Task: estimate the ML-DFT (r2SCAN) result for Pd$_{3}$La$_{2}$ [Immm].
Answer: shear modulus 19 GPa

Q: What does ML-DFT (r2SCAN) give for amorphous Sn51Te49 oxide (remark: a learned potential made the glass)?
A: The static dielectric constant is 16.

Q: What does ML-DFT-PBEsol give for Zn$_{3}$Mg$_{9}$Ba [C2/m]?
A: The shear modulus is 26 GPa.

Q: What does ML-DFT (r2SCAN) give for Hf$_{15}$Ge$_{16}$Sb [Cm]?
A: The predicted energy band gap is 0.0 eV.

Task: estimate the ML-r²SCAN+rVV10 with HSE06 band edges result for the MgO(100)/LiZnN(110) interface.
Answer: barrier height for holes going from the film to the substrate -2.4 eV

Task: estimate the ML-r²SCAN+rVV10 result for amorphous Mg58Fe30Ti12 oxide (remark: a learned potential made the glass).
Answer: per-atom formation energy -2.7 eV per atom

Q: What does ML-DFT (r2SCAN) give for Fe3Sc [Pm-3n]?
A: The bulk modulus B is 123 GPa.

Task: estimate the ML-r²SCAN+rVV10 with HSE06 band edges result for lithium at the magnesium position in Bi$_{2}$MgBa$_{2}$ [Cmc2$_{1}$] (remark: further charges may be stable).
Answer: charge-state transition level (0/-1) referenced to the VBM 0.0 eV